Within ML-r²SCAN, Sc8Mn2In (space group No. 44) is found to have a largest principal plasma frequency of 1.68 eV. Within ML-r²SCAN, Rb6Ho2BiO3 (space group No. 1) is found to have a largest principal plasma frequency of 1.80 eV. Co2Ni2AlSi (space group No. 166) was studied in ML-r²SCAN, where its largest principal plasma frequency equals 5.10 eV. Ca12Pd5Cu (space group No. 12) was studied in ML-r²SCAN+rVV10, where its largest principal plasma frequency equals 2.97 eV. Within ML-r²SCAN, NbInGa2 (space group R-3m) is found to have a largest principal plasma frequency of 3.10 eV. HfNiAl2 (space group No. 166) was studied in ML-r²SCAN, where its largest principal plasma frequency equals 3.55 eV. Li5CaTh4Ge9 (space group No. 1) was studied in ML-r²SCAN, where its largest principal plasma frequency equals 2.20 eV. Hf3V10Ge2W15 (space group No. 121) was studied in ML-r²SCAN, where its largest principal plasma frequency equals 3.65 eV. Within ML-r²SCAN, SrAgVSe3 (space group No. 11) is found to have a largest principal plasma frequency of 0.90 eV. Mg5Ga6 (space group No. 71) was studied in ML-r²SCAN, where its largest principal plasma frequency equals 8.12 eV. KIrPd4Au6 (space group No. 36) was studied in ML-r²SCAN, where its largest principal plasma frequency equals 3.67 eV. Sr2Au3Ga6 (space group No. 189) was studied in ML-r²SCAN, where its largest principal plasma frequency equals 4.71 eV. Ca2Cu3Ga4Al (space group No. 115) was studied in ML-r²SCAN, where its largest principal plasma frequency equals 6.37 eV. Sn3Ir2Cu (space group No. 70) was studied in ML-r²SCAN, where its largest principal plasma frequency equals 4.60 eV. Within ML-r²SCAN, GaGe6Sb (space group No. 121) is found to have a largest principal plasma frequency of 0.71 eV. Within ML-r²SCAN, LaAg3Sn (space group No. 63) is found to have a largest principal plasma frequency of 4.05 eV. Rb2Pd2Sn3 (space group No. 12) was studied in ML-r²SCAN, where its largest principal plasma frequency equals 4.07 eV. Within ML-r²SCAN+rVV10, Y4Te5PdPt (space group C2/c) is found to have a largest principal plasma frequency of 1.17 eV. Within ML-r²SCAN, YPd5Zn2 (space group No. 139) is found to have a largest principal plasma frequency of 4.21 eV. Within ML-r²SCAN, La6Ni6O17 (space group No. 12) is found to have a largest principal plasma frequency of 2.21 eV. Ti3NbIr2 (space group Cmmm) was studied in ML-r²SCAN, where its largest principal plasma frequency equals 4.57 eV. Ir2Cu3Hf4 (space group No. 12) was studied in ML-r²SCAN, where its largest principal plasma frequency equals 3.71 eV. Within ML-r²SCAN, Sc6RuGe2 (space group No. 189) is found to have a largest principal plasma frequency of 2.06 eV. Within ML-r²SCAN, LaCo2Sn (space group R-3m) is found to have a largest principal plasma frequency of 3.90 eV. Ta2NbNi8Sb10 (space group Immm) was studied in ML-r²SCAN, where its largest principal plasma frequency equals 3.10 eV. Within ML-r²SCAN, Mn3Ir4Al (space group No. 47) is found to have a largest principal plasma frequency of 4.52 eV. La5PSe4 (space group No. 139) was studied in ML-r²SCAN+rVV10, where its largest principal plasma frequency equals 4.76 eV. Within ML-r²SCAN, HfTiPd4Mn2 (space group No. 187) is found to have a largest principal plasma frequency of 3.84 eV. La4AgIn2 (space group R-3m) was studied in ML-r²SCAN, where its largest principal plasma frequency equals 2.18 eV. Within ML-r²SCAN, Hf4ZnIn2 (space group No. 65) is found to have a largest principal plasma frequency of 4.47 eV. Within ML-r²SCAN, Ag2RhSi3 (space group No. 69) is found to have a largest principal plasma frequency of 5.03 eV. Within ML-r²SCAN, PtCu6 (space group No. 166) is found to have a largest principal plasma frequency of 7.03 eV.